At the ML-r2SCAN+rVV10 level, trigonal Sr2Sb2Te5 [P-3m1] shows a zero-point energy correction of 17.3 meV per atom. At the ML-DFT-r2SCAN level, cubic Cr4AlZnS8 [F-43m] shows a zero-point energy correction of 46.5 meV per atom. At the ML-DFT-r2SCAN level, monoclinic Co5CsS8 [C2/m] shows a zero-point energy correction of 46.4 meV per atom. At the ML-DFT-r2SCAN level, monoclinic InBa2GeN [P2_1/m] shows a zero-point energy correction of 27.2 meV per atom. According to ML-DFT-r2SCAN, rhombohedral Sc2Sr2O5 [R3m] has a zero-point energy correction of 56.4 meV per atom. At the ML-DFT-r2SCAN level, Sr2GeSi3O10 [P21] shows a zero-point energy correction of 85 meV per atom. At the ML-r2SCAN+U level, tetragonal MoPaFeO6 [P4_2nm] shows a zero-point energy correction of 62.1 meV per atom. According to ML-r2SCAN+U+rVV10, TiOCl [Pmmn] has a zero-point energy correction of 55.4 meV per atom. According to ML-DFT-r2SCAN, orthorhombic Mg3O2Se [Imm2] has a zero-point energy correction of 59.6 meV per atom. According to ML-DFT-r2SCAN, monoclinic SiSe2O6 [P2_1/c] has a zero-point energy correction of 83 meV per atom. At the ML-DFT-r2SCAN level, orthorhombic Re2PdO8 [Aea2] shows a zero-point energy correction of 73.5 meV per atom. At the ML-DFT-r2SCAN level, CuCoS2 [R-3m] shows a zero-point energy correction of 48.8 meV per atom. According to ML-r2SCAN+rVV10, monoclinic HgAg2GeTe3S [Cm] has a zero-point energy correction of 22.2 meV per atom. At the ML-DFT-r2SCAN level, CaSi(SO4)3 [R3c] shows a zero-point energy correction of 103 meV per atom. According to ML-DFT-r2SCAN, CuMgCr4Se8 [F-43m] has a zero-point energy correction of 32.7 meV per atom. According to ML-r2SCAN+rVV10, C8Ag6O6Zn [P-1] has a zero-point energy correction of 90 meV per atom. According to ML-DFT-r2SCAN, GaFeSO6 [P-31c] has a zero-point energy correction of 87 meV per atom. According to ML-DFT-r2SCAN, stannite-type SnCdCu2Te4 has a zero-point energy correction of 21.2 meV per atom. At the ML-DFT-r2SCAN level, trigonal Co23Al3Mn3 [P-31m] shows a zero-point energy correction of 39.2 meV per atom. According to ML-r2SCAN+rVV10, monoclinic OsBr2Cl2 [C2/m] has a zero-point energy correction of 31.7 meV per atom. According to ML-DFT-r2SCAN, tetragonal ZrTiS4 [I4_1/amd] has a zero-point energy correction of 41.5 meV per atom. At the ML-DFT-r2SCAN level, hexagonal Mo6ScMgSe6 [P6_3/m] shows a zero-point energy correction of 32.9 meV per atom. At the ML-DFT-r2SCAN level, λ-praseodymium orthoborate shows a zero-point energy correction of 92 meV per atom. According to ML-r2SCAN+U, trigonal V4Tl2O9 [P-3c1] has a zero-point energy correction of 63.3 meV per atom.